Estimates, from a fitted model

For each compound: ML-estimated melting temperature [K]; ML-estimated volume per atom [Å³]; ML-estimated Debye temperature [kelvin]
GeAs2O7 = 1243 12.1 480
Si13Pd126 = 1566 14.5 268
Rb1.8Cs0.2TeBr6 = 964 35 129
In2NiSe4 = 1171 25 184
Sr0.3Ca0.7F2 = 1556 14.3 450
KCl0.41I0.59 = 939 38 156
Dy-In-Ir compound Dy26In9Ir8 = 1424 25 201